A fitted model's guesses for materials that may not exist (not simulated directly).

[ML-r2SCAN] tetragonal ThMgSn2 (space group P4/mmm, No. 123): ε′(633 nm) = -6.1
[ML-r2SCAN] tetragonal Ba8CaIn4O (space group I4/m, No. 87): average elastic wave velocity vm = 1.64 km/s
[ML-r2SCAN] rhombohedral Mg3Mn2Zn7 (space group R-3m, No. 166): elastic modulus = 118 GPa
[ML-HSE06 + SOC] Ga0.5625In0.4375As/In0.4375Al0.25Ga0.3125P heterostructure, coherently strained to (001)-oriented GaAs: predicted band gap of the second layer = 2.18 eV
[ML-r2SCAN] trigonal CsNaPuF6 (space group P-31c, No. 163): μ0M = 0.245 T
[ML-r2SCAN] orthorhombic LiGe4Sb8 (space group Amm2, No. 38): elastic modulus = 40.0 GPa
[ML-r2SCAN] monoclinic Y2ZrO5 (space group C2/m, No. 12): band-gap shift per unit pressure = 4 meV/GPa
[ML-r2SCAN] Ca3Fe2CoRh3O12 (space group P-1): electron effective mass along the c axis = 12.9 m_e
[ML-r²SCAN+U shifted to the HSE06 gap] cubic Ra2LaTaO6 (space group Fm-3m, No. 225): direct absorption edge (α = 1 μm⁻¹) = 5.29 eV
[ML-r²SCAN+rVV10] monoclinic MnNbS4 (space group P2/m, No. 10): heat of formation with spin-orbit effects included = -0.95 eV per atom
[ML-r2SCAN] monoclinic Sr4In34CrSnN40 (space group Pm, No. 6): density = 6.45 g/cm^3
[ML-r2SCAN] tetragonal Y2MgZn3In4Pd6 (space group P4/mmm, No. 123): reflectivity for light of wavelength 633 nm = 65.6 %
[ML-r²SCAN+U] rhombohedral Zn2Fe3Ta(PO4)6 (space group R3, No. 146): valence-band separation Ev1 − Ev2 within the VBM spin channel = 0.035 eV
[ML-r²SCAN+rVV10 shifted to the HSE06 gap] triclinic Ba5AlCrGa2Te7S4 (space group P-1, No. 2): predicted absorption onset energy minus bandgap = 0.224 eV
[ML-r2SCAN] BaCaZn2Ge2 (space group P-3m1): reflectance R(λ_dip) = 38.4 %
[ML-r2SCAN] orthorhombic Ta7Cu10Ga34 (space group Cmmm, No. 65): imaginary dielectric function ε2 (interband only) at 0.5 eV = 46